Estimates, from a fitted model

Columns: ML-estimated bandgap [electronvolts]; ML-estimated static dielectric constant; ML-estimated volume per atom [Å³]; ML-estimated high-frequency dielectric constant
zirconium hafnium oxide Zr0.7Hf0.3O2 | 5.13, 24.5, 11.59, 4.67
N2BaGe | 3.27, 16.2, 16.29, 5.2
TlAs3PbSe6 [Fdd2] | 1.11, 52, 26.6, 13.0
Ba3SBrF3 | 4.80, 9.6, 24.6, 3.15
GaSb0.95S0.05 | 0.69, 16.0, 28.2, 14.2
LiC2N3 | 5.27, 6.4, 10.61, 3.14
CeMnO3 | 1.26, 19.6, 12.09, 6.3
Ba3Si2Br14 | 5.15, 7.2, 33.3, 3.45